Estimates from a network trained on simulations (not first-principles results)

## Sr7H12Cl2 (space group P-6)
ML-DFT-r2SCAN results
hole effective mass m_p*: 5.1 mₑ

## TaNi9Au2 (space group P4/mmm)
ML-DFT-r2SCAN results
estimated band gap E_g: 0.00 eV

## Ti2Ba4Se (10-14) (space group R-3m)
ML-r2SCAN+rVV10 results
work function: 2.41 eV

## Ti3CuTeAsS5O (space group Pnma), neutral Cu vacancy, Cu-rich
ML-DFT-r2SCAN results
E_f: 0.80 eV

## PbFCl-type NdSF(001) on a tetragonal Cu2ZnGeSe4(001) substrate
ML-r2SCAN+rVV10 results
remark: this method failed a lab check
W_sep: 0.66 J/m²

## Ga9AlB6 (space group Amm2), paired B-on-Ga and Ga-on-B antisites, charge: 0
ML-DFT-r2SCAN results
formation energy of a pair of neighbouring anti-site defects: 1.90 eV

## Au4Ni3 (space group Immm)
ML-DFT-r2SCAN results
ΔE_f: 0.11 eV/atom

## NbY2KO6 (space group C2/m)
ML-DFT-r2SCAN results
remark: without LO-TO splitting
top zone-centre optical mode: 789 1/cm